Properties predicted by machine learning for known or invented materials (not calculations).

## In$_{2}$AsP (100) (space group Pna2$_{1}$), from the bulk band edges
ML-DFT (r2SCAN) results
ionization potential (IP): 5.21 eV

## C10H8IN3NiO (space group C2/m), (20-1) surface, from the bulk band edges
ML-r2SCAN+rVV10 results
ionization potential (IP): 5.12 eV